Values estimated by a neural network for known or invented materials (not simulated directly)

## Tl(0001) on MoO3(100) (molybdite structure)
ML-r2SCAN+rVV10 with HSE06 band edges results
electron barrier: 0.43 eV

## Ni (111) deposited on scheelite-type CaMoO4 (112)
ML-r2SCAN+rVV10 with HSE06 band edges results
electron barrier: 0.77 eV

## Re (0001) deposited on HfO2 (111) (baddeleyite type)
ML-r2SCAN+rVV10 with HSE06 band edges results
electron barrier: 1.85 eV

## Ag (001) deposited on fluorite-type BaF2 (111)
ML-r2SCAN+rVV10 with HSE06 band edges results
electron barrier: 3.38 eV

## Co(0001) on MgCO3(10−14) (calcite structure)
ML-r2SCAN+rVV10 with HSE06 band edges results
electron barrier: 2.74 eV

## Mo (110) deposited on scheelite-type HfGeO4 (001)
ML-r2SCAN+rVV10 with HSE06 band edges results
electron barrier: 1.95 eV

## Pd (111) deposited on rock salt-type KCl (110)
ML-r2SCAN+rVV10 with HSE06 band edges results
electron barrier: 3.06 eV

## Os (0001) deposited on olivine-type BeAl2O4 (101)
ML-r2SCAN+rVV10 with HSE06 band edges results
electron barrier: 4.80 eV